SrZn8Cu14Sn7S30 [R32, No. 155] by ML-r2SCAN -> longitudinal sound speed 4.92 km/s
Ba4NiZn3 [P4/mmm, No. 123] by ML-r2SCAN -> longitudinal sound speed 2.86 km/s
C9H9TaS4 [P222_1, No. 17] by ML-r2SCAN+rVV10 -> longitudinal sound speed 3.05 km/s
YAg2InS4 [P1, No. 1] by ML-r2SCAN -> longitudinal sound speed 3.93 km/s
PdSbAs [P213] by ML-r2SCAN -> longitudinal sound speed 4.60 km/s
Bi4W3O15 [Ima2, No. 46] by ML-r2SCAN -> longitudinal sound speed 4.14 km/s
Y2Pd5Sn2 [P4/mmm, No. 123] by ML-r2SCAN -> longitudinal sound speed 4.17 km/s
La4Y8Zn3Ir2PtRh6 [I4mm, No. 107] by ML-r2SCAN -> longitudinal sound speed 3.88 km/s